La5Y4Zr6Si10 [P-3, trigonal]; ML-PBEsol; ρ(300 K) 173 μΩ cm
NaGa(SeO3)2 [I-42d]; ML-r2SCAN; hole effective mass m_h* 7.3 m_e
melt-quenched amorphous 91SiO2–9ZnO (mol%); ML-r2SCAN+rVV10 (remark: a learned potential made the glass); elastic modulus 64 GPa
amorphous Zr81H19 at 2.482 g/cm³; ML-r2SCAN+rVV10 (remark: a learned potential made the glass); ΔE_form -0.02 eV atom⁻¹
LaAl0.25In0.75O3/Ba0.5Sr0.5TiO3 on SrTiO3(001); an ML model of a dielectric-dependent hybrid+SOC (remark: this method failed a lab check); E_c(Ba0.5Sr0.5TiO3) - E_c(LaAl0.25In0.75O3) -2.10 eV
monoclinic HfZrO4(001) [ferroelectric hafnia (100)] deposited on TaRuSb(100); ML-r2SCAN+rVV10 with HSE06 band edges; E_v(HfZrO4) - E_v(TaRuSb) -3.76 eV
C2/m Ni3Sn4(001) on P21/m ZrS3(001); ML-r2SCAN+rVV10 (remark: this method failed a lab check); work of separation 0.69 J/m2
CsLiFeS2 [Cmme, orthorhombic]; ML-PBEsol+U, on the structure from r2SCAN; high-frequency dielectric constant 5.39
TaRu3 [R-3m, rhombohedral], (10-11)-oriented surface; ML-r2SCAN; work function Φ 4.56 eV
Y3Rh6Ni5 [Pmmn, orthorhombic], (001)-oriented surface; ML-r2SCAN; work function Φ 4.06 eV
Ni6PtAl [C2/m]; ML-r2SCAN; formation energy from the elements -0.23 eV atom⁻¹
Zr [P6/mmm], dilute Ga solute; ML-r2SCAN; solution energy referenced to the solute's elemental chemical potential -0.85 eV
Ir3MnOsAlO [F-43m, cubic]; ML-r2SCAN; bulk modulus 268 GPa
Na2HfSe2S [C2/m], Hf vacancy; ML-DD-RSH-CAM (remark: further charges may be stable); trap level E_t − E_v (0/−) 1.31 eV
melt-quenched amorphous P0.81Sr0.19O0.741N0.983; ML-r2SCAN (remark: a learned potential made the glass); ε(0) 8.3
amorphous Si80Sc9Sr6Al5 oxide; ML-r2SCAN (remark: a learned potential made the glass); energy of formation per atom -3.02 eV atom⁻¹